Surrogate-model predictions

tetragonal TaAs (001)/cubic Ca (111)
functional: surrogate r2SCAN+rVV10
work of separation: 2.39 J/m^2

Pnma NdScO3(100) on Pnma CaTiO3(001)
functional: surrogate r2SCAN+rVV10
work of separation: 2.8 J/m^2

face-centered cubic Al (100)/trigonal Ti3O (0001)
functional: surrogate r2SCAN+rVV10
work of separation: 3.74 J/m^2

tetragonal CoPt (001)/rhombohedral BaSiF6 (10-10)
functional: surrogate r2SCAN+rVV10
remark: this method failed a lab check: work of separation
work of separation: 0.3 J/m^2

P4/mmm BaNb4O6(001) on Fm-3m LiI(110)
functional: surrogate r2SCAN+rVV10
remark: this method failed a lab check: work of separation
work of separation: 0.41 J/m^2

hexagonal NiSb (10-10)/monoclinic CuAl (10-1)
functional: surrogate r2SCAN+rVV10
work of separation: 2.33 J/m^2

interface between Cu (001) and fluorite-structured SrF2 (111)
functional: surrogate r2SCAN+rVV10
remark: this method failed a lab check: a work of adhesion's change between two substrates
work of separation: 0.49 J/m^2

rhombohedral KNdS2 (10-14)/tetragonal Cu2CdSiTe4 (001)
functional: surrogate r2SCAN+rVV10
work of separation: 0.59 J/m^2

FeB-type ZrGe (110)/cubic MgS (100)
functional: surrogate r2SCAN+rVV10
remark: this method failed a lab check: work of separation
work of separation: 0.68 J/m^2

K(110) on Li2O(111) (antifluorite structure)
functional: surrogate r2SCAN+rVV10
remark: this method failed a lab check: a work of adhesion's change between two substrates
work of separation: 0.2 J/m^2

P63/m Nb3S4(11-20) on Pm-3m LaSn3(100)
functional: surrogate r2SCAN+rVV10
work of separation: 1.2 J/m^2

L12 ThRh3 (111)/InSe (0001) (P63/mmc)
functional: surrogate r2SCAN+rVV10
remark: this method failed a lab check: work of separation
work of separation: 1.48 J/m^2

L12 VRh3 (110)/hexagonal LaCu2 (10-11)
functional: surrogate r2SCAN+rVV10
work of separation: 3.6 J/m^2

CsCl-type TbMg (100)/orthorhombic Cu2GeTe3 (101)
functional: surrogate r2SCAN+rVV10
work of separation: 2.46 J/m^2

GdFeO3-type SrRuO3 (100)/hexagonal TiB2 (0001)
functional: surrogate r2SCAN+rVV10
work of separation: 4.17 J/m^2

P41212 Ti5Si4(101) on Fm-3m Rh(110)
functional: surrogate r2SCAN+rVV10
work of separation: 5.51 J/m^2